Rough figures, taken from calculations and perturbed at random

According to approximate HSE06, a complex of Cl on the O site and an extra, interstitial O atom in monoclinic ZrO2 (remark: Cl_O–O_i(+3) has rearranged away from the named sites) has a transition level for +3/+1 relative to the VBM of 0.98 eV.
At the approximate HSE06 level, Hf at a site normally held by Ga and one C atom in place of a host O atom side by side in beta-Ga2O3 (remark: C_O–Hf_Ga(+5) may not be converged; the host may rearrange around C_O–Hf_Ga(+3); the host may rearrange around C_O–Hf_Ga(+5)) shows a thermodynamic charge transition level (+5/+3) from the valence band of 1.44 eV.
According to approximate HSE06, Ca on Ga's site next to In on Ga's site in alpha-GaN has a 0/-1 ionization level above the VBM of 0.44 eV.
According to approximate HSE06, Y on the Hf site beside Ta in place of one Hf atom in HfO2 [Pca21] (remark: some electrons of Ta_Hf–Y_Hf(-4) may be the host's own; some electrons of Ta_Hf–Y_Hf(-5) may be the host's own; Ta_Hf–Y_Hf(-5) may not be converged) has a transition level above valence band (-4/-5) of 5.62 eV.
According to approximate HSE06, a single Al atom replacing Zr in the first coordination shell of Y on the Zr sublattice in HfZrO4 [Pc] (an ordered alloy) has a location of ε(0/-2) above the valence band edge of 1.44 eV.
At the approximate HSE06 level, the B_Si-C_Si pair in 4H-SiC [P63mc] shows a +1/0 thermodynamic level (from VBM) of 0.84 eV.
At the approximate HSE06 level, the 1NN complex of one C atom in place of a host Al atom with the N_O substitutional defect in α-Al2O3 (remark: C_Al–N_O(+4) has rearranged away from the named sites) shows a E(+4/0) − E_VBM of 1.67 eV.
According to approximate HSE06, substitutional Ge on the Si site and a vacant N site on neighbouring sites in beta-Si3N4 [P63/m] has a (-2/-3) level measured from the valence band maximum of 5.3 eV.
According to approximate HSE06, the first-neighbour pair formed by F occupying one O site and N at a site normally held by O in rhombohedral perovskite LaAlO3 has a ε(+5/+4) referenced to the valence band edge of 0.99 eV.